Within ML-r²SCAN, La2NiRh4Sb3 in P-4m2 is found to have a G-modulus of 35 GPa.
orthorhombic Au$_2$Ga$_3$ in Pbcn was studied in ML-r²SCAN, where its G-modulus equals 24 GPa.